Estimates, from a fitted model

# ML-estimated elastic modulus E [gigapascals]; ML-estimated enthalpy of formation ΔH_f [eV/atom]
V6Mo16Ir3 is 326 -0.16
Ta0.33Fe0.268Ag0.067Al0.335 is 233 -0.29
HCr2NBr2O4 is 41.2 -1.19
V0.46Mo0.54 is 211 -0.12
NbScPd is 133 -0.51
Hf0.054Ti0.486Ta0.22V0.24C is 477 -0.82
Sn0.97Pd0.03 is 56 -0.09
ErPd2Si is 134 -1.01